Estimated by a model fitted to DFT

| Crystal | Theory | Remark | Result |
|---|---|---|---|
| I-42d CdSnAs2(100) on Cmcm SnSe(010) | ML-estimated r²SCAN+rVV10 | - | interface separation energy 0.27 J m⁻² |
| Ca(001) on YPO4(100) (zircon structure) | ML-estimated r²SCAN+rVV10 | this method failed a lab check: a work of adhesion's change between two substrates | work of interfacial separation per unit area 0.97 J m⁻² |
| CaCd2Sb2(0001) grown on SrCuAs(0001) | ML-estimated r²SCAN+rVV10 | - | interface separation energy 1.25 J m⁻² |
| TaNi3(100) grown on RuAl2(111) | ML-estimated r²SCAN+rVV10 | this method failed a lab check: work of separation | interface separation energy 3.68 J m⁻² |
| I4/mcm W2B(211) on Cmcm NiB(110) | ML-estimated r²SCAN+rVV10 | - | interface separation energy 4.9 J m⁻² |
| δ-NbN(100) grown on Ca3PN(100) | ML-estimated r²SCAN+rVV10 | this method failed a lab check: work of separation | interface separation energy 1.38 J m⁻² |
| Ag2ZnSnS4(001) grown on Cs2S(100) | ML-estimated r²SCAN+rVV10 | - | interface separation energy 0.8 J m⁻² |
| HgI2(001) grown on HgCdO2(010) | ML-estimated r²SCAN+rVV10 | - | interface separation energy 0.34 J m⁻² |
| Pnma SrRuO3(010) on I-4 Cu2ZnSnS4(100) | ML-estimated r²SCAN+rVV10 | this method failed a lab check: work of separation | interface separation energy 1.35 J m⁻² |
| Ti2GaN(10-10) grown on RuO2(100) | ML-estimated r²SCAN+rVV10 | - | interface separation energy 2.85 J m⁻² |
| HfSiS(001) grown on TiAl(001) | ML-estimated r²SCAN+rVV10 | - | interface separation energy 2.76 J m⁻² |
| SmSF(001) grown on Ga2AsP(112) [zincblende (110)] | ML-estimated r²SCAN+rVV10 | - | interface separation energy 0.52 J m⁻² |
| Ti3O(10-10) grown on B6O(0001) | ML-estimated r²SCAN+rVV10 | this method failed a lab check: work of separation | interface separation energy 3.67 J m⁻² |
| LiNbO3(11−20) (lithium niobate type)–Zn(0001) interface | ML-estimated r²SCAN+rVV10 | this method failed a lab check: a work of adhesion's change between two substrates | work of interfacial separation per unit area 0.51 J m⁻² |
| LaZn5(10-10) grown on Pm(0001) | ML-estimated r²SCAN+rVV10 | - | interface separation energy 2.54 J m⁻² |
| TaTe4(100) grown on Nb4N5(001) | ML-estimated r²SCAN+rVV10 | - | interface separation energy 0.89 J m⁻² |